Machine-learning estimates, not calculations

{"compound": "TiW(100) (Fd-3m) [bcc (100)]/Re(10-10) (P63/mmc)", "method": "ML-predicted r2SCAN+rVV10", "work of separation (WoS) [J m-2]": 4.99}
{"compound": "CoSi2(110) (Fm-3m)/Ti5Si3(10-10) (P63/mcm)", "method": "ML-predicted r2SCAN+rVV10", "work of separation (WoS) [J m-2]": 4.45}
{"compound": "ZrGe(001) (Pnma)/Hf5Ge3(0001) (P63/mcm)", "method": "ML-predicted r2SCAN+rVV10", "work of separation (WoS) [J m-2]": 3.15}
{"compound": "Pmmn TaNi3(100) on Pm-3n Mo3Si(110)", "method": "ML-predicted r2SCAN+rVV10", "work of separation (WoS) [J m-2]": 4.86}
{"compound": "Pt(001) bonded to TaN-terminated Ta2N(11−21) (ε-Fe2N structure)", "method": "ML-predicted r2SCAN+rVV10", "remark": "this method has passed no lab check, and failed one on pairs that react", "interfacial cleavage energy [J m-2]": 5.37}
{"compound": "P6/mmm HfB2(10-11) on Fm-3m Rh(100)", "method": "ML-predicted r2SCAN+rVV10", "work of separation (WoS) [J m-2]": 4.97}
{"compound": "YMg(100) (Pm-3m)/NiSi(001) (Pnma)", "method": "ML-predicted r2SCAN+rVV10", "work of separation (WoS) [J m-2]": 3.46}
{"compound": "Mo2N(001) (I41/amd)/SrMg2As2(10-11) (P-3m1)", "method": "ML-predicted r2SCAN+rVV10", "remark": "this method failed a lab check: work of separation", "work of separation (WoS) [J m-2]": 1.34}
{"compound": "W(110) (Im-3m)/SrZn2P2(0001) (P-3m1)", "method": "ML-predicted r2SCAN+rVV10", "remark": "this method failed a lab check: work of separation", "work of separation (WoS) [J m-2]": 2.45}
{"compound": "Cu(001) bonded to Pd2Si(10−11) (Fe2P structure)", "method": "ML-predicted r2SCAN+rVV10", "remark": "this method has passed no lab check, and failed one on pairs that react", "interfacial cleavage energy [J m-2]": 2.73}
{"compound": "Tb(10-10) (P63/mmc)/ZrRu(100) (Pm-3m)", "method": "ML-predicted r2SCAN+rVV10", "work of separation (WoS) [J m-2]": 3.99}
{"compound": "BiO2(11-1) (C2/c)/Ga3PO7(11-20) (R3m)", "method": "ML-predicted r2SCAN+rVV10", "work of separation (WoS) [J m-2]": 1.55}